Estimates, from a fitted model

For each compound: ML-estimated forbidden gap [eV]; ML-estimated average volume per atom [Å³ per atom]; ML-estimated melting temperature [K]
Cu5Ca2Ba6I6O10 2.7 23 1385
KRh0.2Fe1.8As2 0.31 21 1261
KAlS2 4.5 25 1266
Mg0.4Hg0.6S0.5Se0.5 1.5 25 1165
RbAsPt2Se6 1.4 26 938
HgGdCsS3 3.2 28 1309
Ba4Cs4Cl10O 6.3 35 1106
Ag2ZnGeS4 2.5 21 1175
Na0.2SiAg3.8O4 2.3 14.2 1009
NaSc0.08Ga0.92Ge3Se8 2.3 26 892
CuAg2AsS3 1.9 20 782
MgK2P2S6 3.6 25 903
Al0.77Ga0.23As0.9Sb0.1 1.9 23 1551
BaGeS3 3.1 27 1245
NaTa4N7 1.6 11.5 2096
Si0.96Pt0.04O2 5.5 13.1 1466